| Formula | Symmetry | Theory | Result |
|---|---|---|---|
| CoSr3N3 | P6_3/m, hexagonal | ML-DFT-r2SCAN | transverse speed of sound 2.9 km s⁻¹ |
| RhTiS4 | C2/m, monoclinic | ML-r²SCAN+rVV10 | imaginary dielectric function ε2 (interband only) at 3 eV 9 |